| crystal | symmetry | system | functional | remark | result |
|---|---|---|---|---|---|
| Cu2Br(OH)3 in bilayer form | - | - | ML-r²SCAN+rVV10 | this method failed a lab check | ideal work of separation 0.67 J/m2 |
| SiO2(001) (α-cristobalite type) covered by Bi(0001) | - | - | ML-r²SCAN+rVV10 with HSE06 band edges | - | n-type Schottky barrier height 3.0 eV |
| potassium mercury sulfide (K2Hg3S4) | Pbca, #61 | - | ML-DFT (r2SCAN) | - | estimated E_g 2.0 eV |
| a-Al2O3–ZrO2–SiO2 (29 mol% Al2O3, 40 mol% ZrO2, 31 mol% SiO2) | - | - | ML-DFT (r2SCAN) | a learned potential made the glass | ε(0) 11 |
| Rb2MgH4 | I4/mmm | - | ML-DFT (r2SCAN) | - | high-frequency relative permittivity 3.0 |
| nickel manganese oxide (NiMnO) | P4/mmm, #123 | - | ML-DFT (r2SCAN) | - | modulus of rigidity (G) 69 GPa |
| a-Al0.66Si0.26B0.08O1.03N0.4 | - | - | ML-r²SCAN+rVV10 | a learned potential made the glass | elastic modulus 157 GPa |
| aluminum (Al) | - | Mo at infinite dilution | ML-DFT (r2SCAN) | - | enthalpy of dissolution of the solute from its elemental form -0.9 eV |
| Sc3TiGa9As3Pt8 | Cmcm, #63 | - | ML-DFT (r2SCAN) | - | Drude plasma frequency 3.1 eV |
| amorphous Sb56Ag2Se42 | - | - | ML-r²SCAN+rVV10 | a learned potential made the glass | formation energy per atom (E_form) -0.1 eV per atom |
| interface of Sr0.5Pb0.5Zr0.25Sn0.75O3 with AgNbO3, strained to PbZr0.25Ti0.75O3 (001) | - | - | an ML model of a dielectric-dependent hybrid + spin-orbit coupling | this method failed a lab check | barrier height for electrons going from Sr0.5Pb0.5Zr0.25Sn0.75O3 to AgNbO3 -2.0 eV |
| intermetallic Sc5Co2Al4 | Pbam, #55 | - | ML-DFT (r2SCAN) | - | Drude plasma frequency 2.5 eV |